| compound | space group | case | theory | remark | result |
|---|---|---|---|---|---|
| Ti4AlInHgAu | I-4m2 | - | ML-DFT-r2SCAN | - | interband ε2 (5 eV) 10.0 |
| GdSn23O47F | Amm2 | - | ML-DFT-r2SCAN | - | Young's modulus 236 GPa |
| Sc2TaFe5B2 | P4/mbm | - | ML-DFT-r2SCAN | - | magnetisation 0.460 T |
| Ca2ZnN2 | I4/mmm | Fe substitutional on Zn, at the allowed chemical potentials that minimize its formation energy | ML-r2SCAN with HSE06 band edges | further charges may be stable | formation energy with Fermi level at valence band top (charge -1) 2.53 eV |
| MgPt6Al5 | Immm | - | ML-DFT-r2SCAN | - | permittivity at 633 nm (ε1) -6.2 |
| Sc3Ti6Al6V3Zn | P-6m2 | - | ML-DFT-r2SCAN | - | largest atomic moment 1.96 μB |
| In4ZnSnN2 | P-6m2 | - | ML-DFT-r2SCAN | - | volume 19.8 Å³/atom |
| Ni2LaCu2NbO8 | I4/mcm | - | ML-DFT-HSE06 | - | electronic polarisability 22.2 Å³ per formula unit |
| Al(111) on GaPO4(01−12) (berlinite structure) | - | - | ML-r2SCAN+rVV10 | this method failed a lab check | contact angle 92 degrees |
| CdIn2HfN4 | I-42m | - | ML-DFT-r2SCAN | - | strongest infrared line 521 cm-1 |
| MgIn2P2 | P63/mmc | - | ML-r2SCAN shifted to the HSE06 gap | - | refractive index at 589 nm (across c) 3.89 |
| Ti6MgAl5 | Immm | - | ML-DFT-r2SCAN | - | interband ε2 (5 eV) 8.8 |
| ZnAl2Te3S | P1 | - | ML-r2SCAN+rVV10 and r2SCAN | - | largest longitudinal d 2.1 pC/N |
| RhIrCu | P-3m1 | - | ML-DFT-r2SCAN | - | lowest plasma frequency 5.14 eV |
| SrCaGe2P4 | I-4 | - | ML-DFT-r2SCAN | - | highest polar longitudinal frequency 398 cm-1 |
| Zr5PS4 | Immm | - | ML-DFT-r2SCAN | - | permittivity at 633 nm (ε2) 8.6 |
| Cu3Pt5 | P4/mmm | - | ML-DFT-r2SCAN | - | log moment slope with log volume 4.42 |
| MgZr4Zn11Ga | Im-3 | - | ML-DFT-r2SCAN | - | elastic constant (C44) 60.6 GPa |
| BaPtF6 | R-3m | - | ML-r2SCAN+SOC | - | conduction spin splitting 0.0 meV |
| AgYZrS4 | Imma | - | ML-DFT-r2SCAN | - | electron polaron mass 0.48 m_e |
| MnNi3Ge4IrPd4 | P-4m2 | - | ML-DFT-r2SCAN | - | log moment slope with log volume 0.53 |
| AlInPN | C2 | at a temperature of 300 K | ML-DFT-r2SCAN | - | isochoric heat capacity 1.85 MJ/(m³ K) |
| Cu2HfTe2Se | C2/m | - | ML-r2SCAN+SOC | - | conduction spin splitting 0.0 meV |
| F-43m CdSe(110) on I-42d CuGaSe2(101) | - | - | ML-r2SCAN+rVV10 with HSE06 band edges | - | conduction offset (film less substrate) -0.58 eV |
| Hf3Au4 | R-3 | - | ML-DFT-r2SCAN | - | reflectance (450 nm) 43.9 % |
| amorphous P0.86La0.14Ox | - | - | ML-r2SCAN+rVV10 | a learned potential made the glass | mean coordination of the cations 4.49 |
| Sr2SiB2O7 | P-42_1m | - | ML-DFT-r2SCAN | - | vibrational free energy (50 K) 95.5 meV/atom |
| Mn3Al2In4Ge6 | P-3m1 | - | ML-DFT-r2SCAN | - | highest plasma frequency 3.81 eV |
| SiAg2Sn4AsRh2 | Pmn21 | - | ML-DFT-r2SCAN | - | interband ε2 (1.25 eV) 31.3 |
| Ag2Zr3TeS6 | Amm2 | - | ML-DFT-r2SCAN | - | density 5.01 g/cm³ |
| Sr6SnGe2Se6S6 | P4/mmm | at a temperature of 300 K | ML-r2SCAN+rVV10 | - | frequency below which heat is carried (90%) 112 cm-1 |
| La3InSiTe7 | P63 | - | an ML model of an independent-particle absorption spectrum (r2SCAN, shifted to HSE06's gap) | - | refractive index at 589 nm 3.84 |